Surrogate-model predictions for known or invented materials

GaAsO4 [C2221], (011) surface, from the bulk band edges
functional: ML-DFT (r2SCAN)
CBM depth below vacuum: 5.33 eV

Nb2O5 [C2/c], (110) surface, from the bulk band edges
functional: ML-DFT (r2SCAN)
CBM depth below vacuum: 3.98 eV

Y3SbTe6 [R-3m, no. 166], (0001) face, from the bulk band edges
functional: ML-hybrid DFT (HSE06)
CBM depth below vacuum: 4.28 eV

BaThS3 [Pnma, no. 62], (010) face, from the bulk band edges
functional: ML-hybrid DFT (HSE06)
CBM depth below vacuum: 2.08 eV